Values estimated by a neural network for known or invented materials (not simulated directly):

ML-r2SCAN+rVV10 run on tetragonal terbium vanadate (110) on tetragonal zirconia(100), lattice match 2 (remark: this method failed a lab check) finished: work of separation (WoS) = 1.4 J m⁻²